Formula, Symmetry, Method, Resistivity at 300 K [μΩ cm]
Zr2AlB2, P-6m2, ML-DFT (r2SCAN), 19
orthorhombic Ga2Co8PaGd, No. 65, ML-DFT (r2SCAN), 47
cubic V2Pd, No. 205, ML-PBEsol + SOC, 114
HfNbAu, P4/nmm, ML-DFT (r2SCAN), 23
hexagonal Zn2Zr, No. 194, ML-DFT (r2SCAN), 49
orthorhombic gadolinium monosilicide, No. 63, ML-DFT (r2SCAN), 34
orthorhombic YLa3Ge2C, No. 71, ML-DFT (r2SCAN), 143
cubic Fe3GeC, No. 221, ML-DFT (r2SCAN), 55
cubic Fe2MgSb, No. 225, ML-DFT (r2SCAN), 46
hexagonal PdIn3Cd2Zr, No. 186, ML-PBEsol + SOC, 27
cubic Pt4Pd15Cu, No. 225, ML-DFT (r2SCAN), 15
tetragonal Zn2La3Ca, No. 123, ML-DFT (r2SCAN), 98
monoclinic MnCr3V6, No. 12, ML-PBEsol + SOC, 25
orthorhombic NiMoSi, No. 62, ML-DFT (r2SCAN), 50
tetragonal AuRuTa2, No. 129, ML-DFT (r2SCAN), 27
orthorhombic Mn4La3BaO12, No. 25, ML-DFT (PBEsol), 34
cubic InAu2Tm, No. 225, ML-DFT (r2SCAN), 19
orthorhombic InZr3N, No. 63, ML-DFT (r2SCAN), 33
hexagonal Ga2Sn3Rh9Ho3, No. 189, ML-DFT (r2SCAN), 30
tetragonal Ga2Ba, No. 141, ML-DFT (PBEsol), 94
tetragonal InTh2Ge2, No. 127, ML-DFT (r2SCAN), 58
cubic Ni4HfSc, No. 216, ML-DFT (r2SCAN), 27
orthorhombic Ni2ReTi5B6, No. 38, ML-DFT (PBEsol), 36
orthorhombic Pt3TiSb5, No. 35, ML-DFT (r2SCAN), 54
tetragonal Fe4LuGe2, No. 136, ML-DFT (r2SCAN), 44
hexagonal Pb4Zr3ScGe4, No. 187, ML-DFT (r2SCAN), 45
trigonal Hf3RbS6, No. 164, ML-DFT (r2SCAN), 101
hexagonal IrAs, No. 194, ML-PBEsol + SOC, 37
rhombohedral ZrHf2N2, No. 166, ML-DFT (r2SCAN), 33
monoclinic Bi2Ag37, No. 12, ML-DFT (r2SCAN), 9
cubic SnCuMg, No. 216, ML-DFT (r2SCAN), 6
tetragonal Ni2YGe2, No. 139, ML-DFT (r2SCAN), 21